According to ML-r²SCAN, a (100) slab of tetragonal Na2BaSiS4 (I-42m) has a surface energy of 0.38 J m-2.
According to ML-DD-r²SCANH with spin-orbit coupling, monoclinic KTa3O8 (P2_1/m) has a predicted Eg of 6.20 eV.
At the ML-HSE06 level, a cobalt-for-tantalum substitution (Co_Ta) in orthorhombic Sr4RhTaO8 (Cmmm) (remark: further charges may be stable) shows a transition level ε(0/+) measured from the VBM of 0.08 eV.
According to ML-r²SCAN, monoclinic Sc2Ni2Cu5 (C2/m) has an E_f of -0.23 eV/atom.